{"compound": "Ag₂CuInF₆", "space_group": "No. 14", "method": "ML-r2SCAN meta-GGA", "formation energy from the elements [eV atom⁻¹]": -1.79}
{"compound": "tetragonal ZrAl₃(101)/tetragonal Sr₃Ti₂O₇(001)", "method": "ML-r²SCAN+rVV10", "remark": "this method failed a lab check", "work of interfacial separation [J/m2]": 1.39}
{"compound": "BaIr₃Sn₂", "space_group": "No. 191", "method": "ML-HSE06 hybrid DFT", "estimated VBM–CBM gap [eV]": 0.00}
{"compound": "Na2AuSc2O4Cl", "space_group": "R-3m", "system": "(0001) surface", "method": "ML-r2SCAN meta-GGA", "IP [eV]": 6.26}